In place of calculations or measurements, all entries below give a machine-learned model's estimate of what the named method would yield. Some random noise has been added.

Q: What is the ML-HSE binding energy (positive = bound) for neutral pair from neutral constituents for the $\mathrm{Fe_{Ge}}$–$\mathrm{Se_{Ge}}$ center in germanium? A: 1.9 eV.
With the ML-HSE functional, the binding energy of the complex (positive if bound) for neutral defects for vanadium in an interstitial position complexed with a substitutional carbon impurity in germanium (Ge) works out to 1.57 eV.
Within the ML-HSE approximation, the complex binding energy (neutral pair from neutral constituents, energy cost of separating the pair) for the aluminum-lithium pair (Al_Ge–Li_i) in diamond-cubic Ge takes the value 1.4 eV.
ML-HSE predicts the binding energy of the added interstitial for an extra fluorine atom between lattice sites attached to the dopant-decorated vacancy Te2V in diamond-cubic Ge (No. 227) (remark: all defects neutral) to be 1.69 eV.
Question: For an interstitial lithium atom added to a vacancy with four Be on neighbouring lattice sites in diamond cubic Si (Fd-3m), what is the trapping energy (energy released when the neutral cluster binds one more neutral interstitial) in ML-HSE? Answer: 1.1 eV.
When a single NIn3V defect in α-germanium (remark: all defects neutral) is treated with ML-HSE, the overall binding energy is about 4.6 eV.
According to ML-HSE, the binding energy (positive if they attract) (between neutral defects) for Se on Ge's site next to interstitial vanadium in diamond-cubic Ge (Fd-3m) equals 1.4 eV.
Within ML-HSE, the pairing energy (neutral defects, energy released on pairing) for a Cd_Si-Fe_Ge pair in zincblende SiGe (ordered alloy phase) comes to 0.2 eV.
Q: What is the ML-HSE pairing energy (neutral defects, positive = bound) for the Hf–O complex (Hf_Si–O_Si) in diamond cubic Si? A: 2.6 eV.
If ML-HSE is used for the bismuth-chromium pair (BiGe–CrGe) in diamond-cubic germanium (No. 227), the resulting pair binding energy (isolated defects minus complex) for neutral pair from neutral constituents is 1.3 eV.
Density functional theory with ML-HSE puts the binding energy of the complex (positive = bound) for neutral defects for a pair made of H in an interstitial position and a substitutional Te atom in silicon at about 0.61 eV.
